Machine-learning estimates for materials that may not exist (not first-principles results).

crystal  space group  system  method  surface energy [J/m2]
La₈MgZn₂  C2/m  (11-1) slab  ML-r²SCAN  0.82
FeIr₄  I4/m  (231) slab  ML-r2SCAN+rVV10  3.17